ML estimates for known or invented materials.

Ca₆ScGa₃N₈ (P4₂/m) was studied in ML-HSE06 hybrid DFT, where its electronic dielectric constant equals 5.35.
Tl₂CuZnScTe₄ (R3m) was studied in ML-r2SCANh, where its electronic dielectric constant equals 10.3.
CdAlGeAs3 (P21) was studied in ML-HSE06 hybrid DFT, where its predicted band gap equals 1.15 eV.
Within ML-HSE06 hybrid DFT, Zn₃O₂S (Cc) is found to have an electronic dielectric constant of 4.43.
Within ML-r2SCAN meta-GGA, a neutral O vacancy in Sr3Ge2Ga6O16 (P-1) (O-rich) is found to have an energy of formation of 3.53 eV.
amorphous La55Si39Y6 oxynitride with 19% N was studied in ML-r2SCAN+rVV10 (remark: a learned potential made the glass), where its energy of formation ΔEf equals -3.13 eV atom⁻¹.
Ca₃Cd₃Ni₂O₈ (Pca2₁) was studied in ML-r2SCAN+U, where its mh equals 1.58 m_e.
A cobalt-on-strontium antisite in SrCoO₂ (P6₃/mmc) (in the growth environment that most promotes this defect) was studied in ML-r2SCAN with HSE06 band edges (remark: further charges may be stable), where its formation energy with the Fermi level at midgap equals 1.12 eV.
Within ML-r2SCAN meta-GGA, the (11-20) surface of MoS3 (R3c) (from the bulk band edges) is found to have an ionisation energy of 5.61 eV.
A single aluminum impurity atom in iridium (Ir) (Fm3̄m) was studied in ML-r2SCAN meta-GGA, where its heat of solution ΔH_sol from the pure element equals -1.69 eV.
RbReF₈ (P4/nmm) was studied in ML-r2SCAN meta-GGA (remark: without LO-TO splitting), where its highest Γ-point phonon frequency equals 747 1/cm.
BaHfAg₁₀ (Pmmm) was studied in ML-r2SCAN meta-GGA, where its unscreened plasma frequency equals 4.36 eV.
cadmium sulfide (101̄0) covered by ScAg₄ was studied in ML-r2SCAN meta-GGA, where its specific interface energy γi equals -0.46 J/m^2.
Within ML-r2SCAN meta-GGA, the (061) surface plane of Ir₂CuC (Cmcm) is found to have a surface energy per unit area of 1.82 J/m^2.
β-In0.5Ga1.5O3/β-Al1.25Ga0.75O3 on β-Ga2O3(010) was studied in an ML model of a dielectric-dependent hybrid+SOC (remark: this method failed a lab check), where its conduction band discontinuity ΔEc (positive if higher in β-Al₁.₂₅Ga₀.₇₅O₃) equals 1.78 eV.
Within ML-HSE06+SOC, GaAs/GaAs on InP(001) (remark: this method failed a lab check) is found to have a valence band discontinuity ΔEv (positive if higher in the first layer) of 0.00 eV.
the SiGe (53.125% Ge)/SiGe (56.25% Ge) heterojunction on Si(001) was studied in ML-HSE06+SOC (remark: this method failed a lab check), where its conduction band discontinuity ΔEc (positive if higher in Si₀.₄₃₇₅Ge₀.₅₆₂₅) equals 0.01 eV.
monolayer PbI2 on Pd(110) was studied in ML-r2SCAN+rVV10 with HSE06 band edges (remark: this method failed a lab check), where its n-type SBH equals 0.88 eV.
Pb₂UO₂(TeO₃)₃ (P2₁/c) was studied in ML-HSE06 hybrid DFT, where its predicted band gap equals 3.55 eV.
Na₇TaS₆ (Cm) was studied in ML-r2SCAN meta-GGA, where its mh equals 3.8 m_e.
Ba₂Ra₂DyErSb₂O₁₂ (P2₁/c) was studied in ML-GW (G0W0 from r2SCAN) (remark: 4f levels left out), where its predicted band gap equals 5.84 eV.
silicon(001) covered by Ti₂Cu₃ was studied in ML-r2SCAN with HSE06 band edges (remark: this method failed a lab check), where its n-type SBH equals 0.34 eV.
Cadmium vacancy (Va_{Cd}) diffusion in cadmium(II) selenide (CdSe) (Pnma) (ion charge: 2, path: the easiest) was studied in ML-HSE06 on a learned potential's paths, where its migration energy equals 0.60 eV.
Within ML-r2SCAN meta-GGA, the (111) surface of Tl2ThZrON4 (Fmm2) is found to have a surface energy per unit area of 0.83 J/m^2.
hexagonal AuSn(101̄1)/monoclinic scandium disilicate (110) was studied in ML-r2SCAN+rVV10 with HSE06 band edges (remark: this method failed a lab check), where its n-type SBH equals 2.03 eV.
Within ML-r2SCAN meta-GGA, a single bismuth impurity atom in elemental magnesium (Mg) (I4̄3m) is found to have a heat of solution ΔH_sol from the pure element of -0.06 eV.
CaBi₂SO₃ (Pca2₁) was studied in ML-r2SCAN and r2SCAN+rVV10, where its static relative permittivity equals 44.6.
The (110) surface of Zn5Al4 (Fm-3) was studied in an ML model of the study of adsorption in HSE06 (starting from r2SCAN's structures), where its E_ads of CO (HSE06) equals -0.44 eV.
A copper-on-ruthenium antisite in CuRu₂AlSe₄ (I4̄2m) was studied in ML-DD-RSH-CAM (remark: further charges may be stable), where its (0/-1) defect level above the top of the valence band equals 0.72 eV.
The (130) surface plane of SnIr₂O₇ (C222₁) was studied in ML-r2SCAN+rVV10, where its work function φ equals 6.42 eV.
the In₀.₈₁₂₅Al₀.₁₈₇₅As₀.₅P₀.₅/InGaP (56.25% In) heterojunction on In₀.₂₅Al₀.₇₅As(001) was studied in ML-HSE06+SOC (remark: this method failed a lab check), where its valence band discontinuity ΔEv (positive if higher in In₀.₈₁₂₅Al₀.₁₈₇₅As₀.₅P₀.₅) equals 0.20 eV.
Within ML-r2SCAN meta-GGA, Cu₂MgSiSeS₃ (Cm) is found to have an average lattice thermal conductivity κL at 300 K without isotope scattering (Boltzmann transport equation, r2SCAN) of 5.5 W m-1 K-1.